Q: What does ML-r²SCAN, quasi-harmonic to first order give for Dy2V16CrSi4O35 (I-4)?
A: The mean linear thermal expansion coefficient at 300 K from r2SCAN is 6 ×10⁻⁶ K⁻¹.

Q: What does ML-r2SCAN meta-GGA give for Lu5Si3 on O-terminated diamond(001)?
A: The interfacial energy is -5.3 J m⁻².